* Tb₃Dy₂As₆ (space group C2/m): ML-r²SCAN ρ(300 K) 31.9 μΩ cm
* NbMnCu₄ (space group F-43m): ML-PBEsol ρ(300 K) 34.2 μΩ cm
* LiAg₄ (space group I4/mmm): ML-r²SCAN ρ(300 K) 3.50 μΩ cm
* Bi₅P₂Te₂ (space group Cmce): ML-r²SCAN ρ(300 K) 97 μΩ cm
* Ti3AlB5 (space group P4mm): ML-r²SCAN ρ(300 K) 13.0 μΩ cm
* PdCu2Te (space group I4/mmm): ML-r²SCAN ρ(300 K) 39.2 μΩ cm
* Zr₁₆C₇N₇O₂ (space group Immm): ML-r²SCAN ρ(300 K) 22.3 μΩ cm
* Sr₃Mo₂O₇ (space group I4/mmm): ML-PBEsol ρ(300 K) 26.9 μΩ cm
* La₃Hg₄Bi₇ (space group C2/m): ML-r²SCAN ρ(300 K) 118 μΩ cm
* TiMo₂ (space group Fd-3m): ML-PBEsol + SOC ρ(300 K) 13.0 μΩ cm
* KZr₄CuSn₂Ge₄ (space group P2₁/m): ML-PBEsol ρ(300 K) 43.5 μΩ cm
* LuY₂PtC (space group Cmcm): ML-PBEsol ρ(300 K) 70 μΩ cm
* Y4Mg8AlSi3 (space group Fm-3m): ML-r²SCAN ρ(300 K) 44.3 μΩ cm
* Zr6Mn3Fe7Si8Ni8 (space group F-43m): ML-r²SCAN ρ(300 K) 127 μΩ cm
* HfPt₉Ga₂ (space group P4/mmm): ML-r²SCAN ρ(300 K) 32.9 μΩ cm
* V₁₂Au₃Ge (space group Pmmm): ML-r²SCAN ρ(300 K) 177 μΩ cm
* RhTaC₂ (space group R-3m): ML-r²SCAN ρ(300 K) 33.4 μΩ cm
* Sc3Ir3Ge2B (space group P-62m): ML-PBEsol ρ(300 K) 26.8 μΩ cm
* Zr3TiN4 (space group Cmmm): ML-PBEsol ρ(300 K) 16.4 μΩ cm
* La4Cu3Ir (space group Pmm2): ML-r²SCAN ρ(300 K) 60 μΩ cm
* RbMg₄Ga₁₅Sn₃ (space group Cmcm): ML-r²SCAN ρ(300 K) 44.3 μΩ cm
* NiCo₂Te₆ (space group P-3m1): ML-r²SCAN ρ(300 K) 31.8 μΩ cm
* Li₂Cu₄As (space group P4/mmm): ML-r²SCAN ρ(300 K) 12.3 μΩ cm
* HoTcAl (space group Imma): ML-r²SCAN ρ(300 K) 34.3 μΩ cm
* TmFe₄B (space group P6/mmm): ML-PBEsol ρ(300 K) 30.8 μΩ cm
* Ni₆Pd₄C₅ (space group P-3m1): ML-r²SCAN ρ(300 K) 24.9 μΩ cm
* Gd15Ti4MoRh9Au3 (space group P4/mmm): ML-r²SCAN ρ(300 K) 58 μΩ cm
* Zr₄MnCu (space group I422): ML-r²SCAN ρ(300 K) 128 μΩ cm
* LaTi2Be2Au3C3 (space group I-42m): ML-r²SCAN ρ(300 K) 40.1 μΩ cm
* Hf₂Ni₁₁Ge₇S₁₁ (space group P-1): ML-r²SCAN ρ(300 K) 73 μΩ cm
* LaHfRh (space group I4/mmm): ML-r²SCAN ρ(300 K) 44.8 μΩ cm
* MnFePd14 (space group P4/mmm): ML-PBEsol ρ(300 K) 8.9 μΩ cm